Machine-learning estimates, not calculations

HfO2 in Pca21, In on Hf's site next to Li on Hf's site by ML-HSE06 -> binding energy (positive if they attract) (In_Hf(0) + Li_Hf(+1) → In_Hf–Li_Hf(+1)) 0.92 eV
antiferrodistortive SrTiO₃, substitutional N on the O site next to a H interstitial by ML-predicted HSE06 (remark: shallow levels aren't counted) -> transition level below conduction band (+5/+4) 2.13 eV